Estimated by a model fitted to DFT

According to ML-estimated HSE06, a complex of nitrogen in place of one oxygen atom and a hafnium vacancy in polar orthorhombic HfO2 (Pca21) (remark: shallow levels aren't counted) has a 0/-1 thermodynamic level below the CBM of 3.58 eV. At the ML-estimated r2SCAN level, substitutional Sc on the Si sublattice diffusing with a Si vacancy [+1] in 4H-SiC shows a kinetic barrier to long-range diffusion of 5.48 eV.